Estimates for ideal, clean interfaces

I4/m Ti5Te4(110) on I-42d AgInSe2(103)
functional: ML-r²SCAN+rVV10
remark: this method failed a lab check: work of separation
work of separation per unit area: 0.64 J/m2

Co2MnAl(100)/TiW(100) [bcc (100)] junction
functional: ML-r²SCAN+rVV10
work of separation per unit area: 4.49 J/m2

Ta2C(10-10)/NbP(001) junction
functional: ML-r²SCAN+rVV10
work of separation per unit area: 5.18 J/m2

NdHg(100)/Cu2CdGeSe4(001) junction
functional: ML-r²SCAN+rVV10
remark: this method failed a lab check: work of separation
work of separation per unit area: 2.48 J/m2